# Predictions of a model fitted to DFT for known or invented materials (not calculations)

Q: What does ML-r2SCAN+rVV10 give for amorphous Hf62N27Ca11 oxide (remark: a learned potential made the glass)?
A: The Young modulus is 118 GPa.